Estimates from a network trained on simulations for real and hypothetical materials.

AgAcO₂ (0001) (P6₃/mmc) (from the bulk band edges) was studied in ML-HSE06, where its ionization potential equals 4.60 eV. Within ML-HSE06, AlBiTeO₆ (100) (Pna2₁) (from the bulk band edges) is found to have an ionization potential of 7.19 eV.